Estimates for ideal, clean interfaces

fcc Cu(110)/hexagonal TaSi2(10-11) stack
functional: surrogate r2SCAN+rVV10
work of separation: 3.36 J/m²

film of Al3Sc(111) on Ga-terminated 211 MAX-structured Ti2GaC(0001)
functional: surrogate r2SCAN+rVV10
remark: this method has passed no lab check, and failed one on pairs that react
work of separation: 2.47 J/m²